Surrogate-model predictions for materials that may not exist (not first-principles results)

amorphous Ge₂₈Sb₃₁Se₂₇Si₁₄ by ML-r²SCAN+D3 (remark: a learned potential made the glass) → ΔEf -0.03 eV per atom
amorphous As₄₁Se₂₀Si₄Te₃₅ by ML-r²SCAN+D3 (remark: a learned potential made the glass) → ΔEf 0.05 eV per atom
amorphous Ge₀.₈₅Y₀.₁₅O₁.₉₂₅ by ML-r²SCAN (remark: a learned potential made the glass) → ΔEf -2.30 eV per atom
amorphous Se82Y18 oxynitride with 22% N by ML-r²SCAN (remark: a learned potential made the glass) → ΔEf -1.59 eV per atom
amorphous As₃₂Ga₁₇Sb₃Se₄₈ by ML-r²SCAN+D3 (remark: a learned potential made the glass) → ΔEf -0.22 eV per atom
amorphous Ta₀.₆₃Mg₀.₃₇O₁.₉₄₅ by ML-r²SCAN (remark: a learned potential made the glass) → ΔEf -2.93 eV per atom
amorphous O₂₅S₇Sb₆₈ by ML-r²SCAN+D3 (remark: a learned potential made the glass) → ΔEf -0.32 eV per atom
amorphous Y55Ta27Si13La5 oxide by ML-r²SCAN (remark: a learned potential made the glass) → ΔEf -3.43 eV per atom
amorphous Ga₀.₄₂Si₀.₄Y₀.₁₈O₁.₇ by ML-r²SCAN (remark: a learned potential made the glass) → ΔEf -2.83 eV per atom
amorphous Si54Y30Sc16 oxynitride with 23% N by ML-r²SCAN (remark: a learned potential made the glass) → ΔEf -2.85 eV per atom
amorphous Ga₂₀Se₆₉Si₁₁ by ML-r²SCAN+D3 (remark: a learned potential made the glass) → ΔEf -0.39 eV per atom
amorphous As₂₂S₃₃Se₂₇Si₁₈ by ML-r²SCAN+D3 (remark: a learned potential made the glass) → ΔEf -0.30 eV per atom
amorphous Ge₀.₃Te₀.₄Se₀.₃ by ML-r²SCAN+D3 (remark: a learned potential made the glass) → ΔEf -0.04 eV per atom
amorphous As₅Ga₁₆Se₁₃Te₆₆ by ML-r²SCAN+D3 (remark: a learned potential made the glass) → ΔEf -0.09 eV per atom
amorphous Si₀.₅₂La₀.₄₈OxNy (N/(N+O) = 0.28) by ML-r²SCAN (remark: a learned potential made the glass) → ΔEf -2.79 eV per atom
amorphous Si₀.₆₇Mg₀.₃₁Al₀.₀₂O₁.₆₈ by ML-r²SCAN (remark: a learned potential made the glass) → ΔEf -2.91 eV per atom
amorphous La72Si28 oxide by ML-r²SCAN (remark: a learned potential made the glass) → ΔEf -3.47 eV per atom
amorphous Sr₀.₆₃Al₀.₃₇OxNy (N/(N+O) = 0.4) by ML-r²SCAN (remark: a learned potential made the glass) → ΔEf -2.15 eV per atom
amorphous As24Si10Te55Se11 by ML-r²SCAN+D3 (remark: a learned potential made the glass) → ΔEf 0.04 eV per atom
amorphous Si₀.₉₁Ta₀.₀₉OxNy (N/(N+O) = 0.16) by ML-r²SCAN (remark: a learned potential made the glass) → ΔEf -2.54 eV per atom
amorphous Ge11Si9Te66Se14 by ML-r²SCAN+D3 (remark: a learned potential made the glass) → ΔEf 0.00 eV per atom
amorphous La₀.₄₉Si₀.₄₇Ti₀.₀₄OxNy (N/(N+O) = 0.4) by ML-r²SCAN (remark: a learned potential made the glass) → ΔEf -2.56 eV per atom
amorphous Mg₀.₄₈Si₀.₄₄Y₀.₀₈OxNy (N/(N+O) = 0.36) by ML-r²SCAN (remark: a learned potential made the glass) → ΔEf -2.30 eV per atom
amorphous La₀.₇₃Ta₀.₂₇O₁.₇₇ by ML-r²SCAN (remark: a learned potential made the glass) → ΔEf -3.36 eV per atom
amorphous Te46Al40Sr14 oxide by ML-r²SCAN (remark: a learned potential made the glass) → ΔEf -2.28 eV per atom
amorphous Ge37As23Se40 by ML-r²SCAN+D3 (remark: a learned potential made the glass) → ΔEf -0.05 eV per atom
amorphous Al65Mg29Sb6 oxide by ML-r²SCAN (remark: a learned potential made the glass) → ΔEf -2.95 eV per atom
amorphous Ti₀.₆₁Si₀.₃₉OxNy (N/(N+O) = 0.22) by ML-r²SCAN (remark: a learned potential made the glass) → ΔEf -2.48 eV per atom
amorphous Ga13Si15As72 by ML-r²SCAN+D3 (remark: a learned potential made the glass) → ΔEf -0.23 eV per atom
amorphous Ga₁₁S₅₄Si₃₅ by ML-r²SCAN+D3 (remark: a learned potential made the glass) → ΔEf -0.45 eV per atom
amorphous Si₀.₅₈La₀.₂Al₀.₁₄Ta₀.₀₈O₁.₈₇ by ML-r²SCAN (remark: a learned potential made the glass) → ΔEf -3.12 eV per atom
amorphous Si₀.₆₄Mg₀.₃₆OxNy (N/(N+O) = 0.2) by ML-r²SCAN (remark: a learned potential made the glass) → ΔEf -2.50 eV per atom